# Predictions of a model fitted to DFT for known or invented materials (not simulated directly)

We ran ML-DFT-r2SCAN on cubic Mo<sub>2</sub>NbTi (Fm-3m) and found that its bulk modulus is 202 GPa.
When the orthorhombic WNb<sub>7</sub>Si<sub>16</sub>(103) surface (F222) is calculated with ML-RPBE, the adsorption energy of H by RPBE is -0.1 eV.
When crystalline Mo<sub>3</sub>AlN<sub>4</sub>/a-ZrO<sub>2</sub> is calculated with ML-DFT-r2SCAN (remark: a learned potential made the glass), the unrelaxed work of separation is 2.5 J/m².
We ran ML-DFT-r2SCAN on Nb13Os3 (Amm2) and found that its plasma frequency is 5.9 eV.
We ran ML-DFT-HSE06 on trigonal Ca<sub>2</sub>AcIO<sub>6</sub> (P3c1) and found that its estimated band gap is 3.4 eV.
When the tetragonal SrN<sub>2</sub>Be(103) surface (P4/mmm) is calculated with ML-DFT-r2SCAN, the work function is 2.6 eV.
We ran ML-DFT-r2SCAN on cubic Rh<sub>4</sub>ZnSc (F-43m) and found that its shear modulus is 69 GPa.
We ran ML-DFT-r2SCAN on the (111) surface of InAl7N8 (Cm) and found that its surface energy is 2.3 J/m².